Estimated by a model fitted to DFT

Fe2B(001) on InBi(001)
functional: ML-predicted r2SCAN+rVV10
interfacial work of separation: 1.37 J m⁻²

FePt(100) on MgS(100)
functional: ML-predicted r2SCAN+rVV10
remark: this method failed a lab check: work of separation
interfacial work of separation: 1.47 J m⁻²

cubic NbN(100) on cubic La(111)
functional: ML-predicted r2SCAN+rVV10
interfacial work of separation: 2.4 J m⁻²

MgBr2(0001) on SnS(100)
functional: ML-predicted r2SCAN+rVV10
interfacial work of separation: 0.23 J m⁻²

Fm-3m CsF(100) on Pnma ThS2(001)
functional: ML-predicted r2SCAN+rVV10
interfacial work of separation: 0.86 J m⁻²

Fe3Si(100) on Co2MnSi(111)
functional: ML-predicted r2SCAN+rVV10
interfacial work of separation: 4.85 J m⁻²

Er(10-11) on HfB2(0001)
functional: ML-predicted r2SCAN+rVV10
interfacial work of separation: 4.72 J m⁻²

Pnma PtGe(001) on Pm-3m ZrIr3(100)
functional: ML-predicted r2SCAN+rVV10
interfacial work of separation: 3.92 J m⁻²

NiGe(011) on IrSi(011)
functional: ML-predicted r2SCAN+rVV10
interfacial work of separation: 3.43 J m⁻²

ZrGe(001) on ScPt(111)
functional: ML-predicted r2SCAN+rVV10
interfacial work of separation: 2.52 J m⁻²

TiB2(10-12) on ZrB2(10-11)
functional: ML-predicted r2SCAN+rVV10
interfacial work of separation: 3.43 J m⁻²

ZnSnO3(11-20) on SrTa2O6(100)
functional: ML-predicted r2SCAN+rVV10
interfacial work of separation: 1.57 J m⁻²

PdSi(011) on Ag(100)
functional: ML-predicted r2SCAN+rVV10
interfacial work of separation: 2.08 J m⁻²

Pnma Ru2Si(001) on Pmc21 AlGaN2(100) [wurtzite (11-20)]
functional: ML-predicted r2SCAN+rVV10
remark: this method failed a lab check: work of separation
interfacial work of separation: 2.12 J m⁻²

TaSi2(0001) on HfS2(0001)
functional: ML-predicted r2SCAN+rVV10
remark: this method failed a lab check: work of separation
interfacial work of separation: 0.74 J m⁻²

LaRhO3(001) on CaZrO3(001)
functional: ML-predicted r2SCAN+rVV10
interfacial work of separation: 3.18 J m⁻²

Ir2P(100) on TiSi2(001) (Cmcm)
functional: ML-predicted r2SCAN+rVV10
interfacial work of separation: 5.24 J m⁻²

P41212 Ti5Si4(101) on I4/mmm Sr4As2O(001)
functional: ML-predicted r2SCAN+rVV10
remark: this method failed a lab check: work of separation
interfacial work of separation: 1.24 J m⁻²

TbAs(100) on Fe4N(100)
functional: ML-predicted r2SCAN+rVV10
interfacial work of separation: 2.66 J m⁻²

Zn(0001) on a HfO2(−111) (baddeleyite structure) substrate
functional: ML-predicted r2SCAN+rVV10
remark: this method failed a lab check: a work of adhesion's change between two substrates
interfacial work of separation: 0.65 J m⁻²

Sc2C(0001) on LaPt2(111)
functional: ML-predicted r2SCAN+rVV10
interfacial work of separation: 2.73 J m⁻²

SiC2N4(110) on Na2PtO2(001)
functional: ML-predicted r2SCAN+rVV10
interfacial work of separation: 0.42 J m⁻²

TiAl(101) on Pt2Ge(11-21)
functional: ML-predicted r2SCAN+rVV10
interfacial work of separation: 3.99 J m⁻²

CoCr2O4(110) on RbTbS2(10-14)
functional: ML-predicted r2SCAN+rVV10
interfacial work of separation: 0.96 J m⁻²